Surrogate-model predictions for known or invented materials (not simulated directly).

ML-DFT-r2SCAN run on Nd2Ta2O7Cl2 (C2/m), T = 300 K finished: 50% thermal conductivity accumulation frequency = 64.2 cm⁻¹
ML-DFT-r2SCAN run on Ba3Al3TaSi2O14 (P321), T = 300 K finished: 50% thermal conductivity accumulation frequency = 48.3 cm⁻¹
ML-DFT-r2SCAN run on Pr2Ta2O7Cl2 (C2/m), T = 300 K finished: 50% thermal conductivity accumulation frequency = 64.2 cm⁻¹
ML-r2SCAN+U run on Cs2Ag3BiO4 (Pnnm), at 300 K finished: 50% thermal conductivity accumulation frequency = 24.6 cm⁻¹
ML-DFT-r2SCAN run on TbY15O24 (C2), at 300 K finished: 50% thermal conductivity accumulation frequency = 57.8 cm⁻¹
ML-DFT-r2SCAN run on MgSiGeO5 (P2_1/c), T = 300 K finished: 50% thermal conductivity accumulation frequency = 79.7 cm⁻¹
ML-r2SCAN+U run on hexagonal K2MnF6, T = 300 K finished: 50% thermal conductivity accumulation frequency = 45.6 cm⁻¹
ML-DFT-r2SCAN run on ZnF3 (P321), T = 300 K finished: 50% thermal conductivity accumulation frequency = 54.3 cm⁻¹
ML-r2SCAN+U run on CoBiAlO4 (P4_122), T = 300 K finished: 50% thermal conductivity accumulation frequency = 42.7 cm⁻¹
ML-DFT-r2SCAN run on LiMgZnAlS4 (I-4), T = 300 K finished: 50% thermal conductivity accumulation frequency = 49.9 cm⁻¹
ML-DFT-r2SCAN run on Sm2ErCu3Se2S4 (P3m1), T = 300 K finished: 50% thermal conductivity accumulation frequency = 34.6 cm⁻¹
ML-r2SCAN+rVV10 run on ordered SnTe0.5S0.5 (Pm), T = 300 K finished: 50% thermal conductivity accumulation frequency = 42.3 cm⁻¹
ML-DFT-r2SCAN run on ScPdBi (F-43m), T = 300 K finished: 50% thermal conductivity accumulation frequency = 44.8 cm⁻¹
ML-r2SCAN+rVV10 run on AgMnLaTe3 (P321), T = 300 K finished: 50% thermal conductivity accumulation frequency = 22.8 cm⁻¹
ML-DFT-r2SCAN run on AuPO4 (C2/c), T = 300 K finished: 50% thermal conductivity accumulation frequency = 46.3 cm⁻¹
ML-DFT-r2SCAN run on K6Li10Ga6Ni2O19 (P1), at 300 K finished: 50% thermal conductivity accumulation frequency = 49.1 cm⁻¹